Neural-network predictions for possibly hypothetical materials (not simulated directly):

[ML-r²SCAN] Ru (space group P63/mmc), single zirconium impurity atom: enthalpy of dissolution of the solute from its elemental form = -0.27 eV
[an ML model of a dielectric-dependent hybrid with spin–orbit coupling] BaZr0.5Ti0.5O3/AgNbO3 heterojunction grown on KSbO3(001) (remark: this method failed a lab check): VBM of BaZr0.5Ti0.5O3 relative to AgNbO3 = -0.85 eV
[ML-r²SCAN+rVV10] single-layer BiOCl supported on W(110): work of separation without relaxation = 0.63 J m⁻²
[ML-RPBE] As2 Li2 Mn1(010) slab (space group Ibam): E_ads(S) from RPBE = -0.45 eV
[ML-r²SCAN with hybrid band edges] GaN–Mg0.9Zr0.1O1.9 interface (remark: a learned potential made the glass; this method failed a lab check): CBM of Mg0.9Zr0.1O1.9 relative to GaN = 1.80 eV
[ML-HSE06, on the structure from r²SCAN+U] Al3Cu2Sn2Rh3O13 (space group P1): high-frequency relative permittivity = 5.29
[ML-r²SCAN] CoSi2/InAlP2(001) interface: interfacial energy σ = 1.44 J m⁻²
[ML-r²SCAN+rVV10] Bi5 Ga2 Sr4(100) slab (space group P2/m): surface energy σ = 0.59 J m⁻²
[ML-HSE] Br6 Hg1 K1 Sb1 (space group P312): predicted band-gap energy = 2.74 eV
[ML-r²SCAN with HSE06's shift] amorphous Si51Ca39La10 oxide (remark: a learned potential made the glass; this method failed a lab check): predicted optical band gap (Tauc) = 6.41 eV
[ML-r²SCAN] Ca1 Ge2 Pt5 (space group Immm): ω_p = 3.97 eV
[ML-HSE] Al1 Ga3 O24 Te4 Y4 (space group P222): high-frequency relative permittivity = 3.64
[ML-r²SCAN with HSE06 band edges] ZrSi2/GaN(000-1) interface (remark: this method failed a lab check): E_c − E_F at the interface = 0.82 eV
[ML-r²SCAN with hybrid band edges] InP–Nb2Sr2O7 interface (remark: a learned potential made the glass; this method failed a lab check): CBM of Nb2Sr2O7 relative to InP = 2.12 eV
[ML-r²SCAN] YHfAg6 (space group Pmm2), (011) surface: surface energy σ = 1.21 J m⁻²
[ML-r²SCAN with HSE06 band edges] Ca4 N4 Ti1 (space group P-1), substitutional Ag impurity at the Ti site (remark: further charges may be stable): acceptor ionization energy (0/−1) = 1.38 eV
[ML-r²SCAN+rVV10] C6 Cu15 Hg1 Mn1 (space group R-3m): predicted band-gap energy = 0.00 eV
[ML-r²SCAN+rVV10] Ni3Te4 in bilayer form (remark: this method failed a lab check): interlayer separation energy = 0.600 J m⁻²
[ML-r²SCAN+U] O6 Ru3 Ti1 (space group P6/mmm): incompressibility = 245 GPa
[ML-r²SCAN] Ca2 In1 Pt7 Sb3 (space group I-4m2): G = 36.1 GPa
[ML-HSE] As2 Li1 O7 Sc1 (space group P21): predicted band-gap energy = 6.03 eV
[ML-r²SCAN+rVV10] Al2 Gd2 Ge1 O2 Si1 (space group P-1): predicted band-gap energy = 0.00 eV
[ML-r²SCAN] Nb3 Ni6 V2 (space group I-42d): ω_p = 2.24 eV
[an ML model of the study of adsorption in HSE06 (starting from r²SCAN's structures)] F2 Gd6 In1 Ir6(10-14) slab (space group R32): H adsorption energy (HSE06) = -0.95 eV
[ML-r²SCAN] amorphous Ge13Te57Se30 (remark: a learned potential made the glass): static relative permittivity ε_r = 22.1
[ML-r²SCAN] As3 Cs1 O12 Zr2 (space group R-3c), T/K = 300: lattice thermal conductivity without isotope scattering = 1.41 W m-1 K-1
[ML-r²SCAN] Ga1 N1 O1 Ra1 (space group Pca21) (remark: without LO-TO splitting): highest optical phonon frequency at Γ = 698 cm^-1
[ML-HSE06 with spin–orbit coupling] In0.1875Al0.25Ga0.5625As0.3125Sb0.6875/InAs heterojunction grown on GaAs0.25Sb0.75(001) (remark: this method failed a lab check): CBM of InAs relative to In0.1875Al0.25Ga0.5625As0.3125Sb0.6875 = -0.86 eV
[ML-HSE] BaMgTiS4 (space group P21/m): high-frequency relative permittivity = 4.79
[ML-r²SCAN] La3Al2Ga4PdPt4 (space group P4mm): ω_p = 4.28 eV
[an ML model of a learned potential] amorphous silicon magnesium oxynitride (Si0.93Mg0.07O1.047N0.589): mass density = 2.61 g cm⁻³
[ML-r²SCAN+rVV10 with HSE06 band edges] rhombohedral RbErO2(10-14) on a cubic Na2S(110) substrate (remark: 4f levels left out): VBM of RbErO2 relative to Na2S = -0.30 eV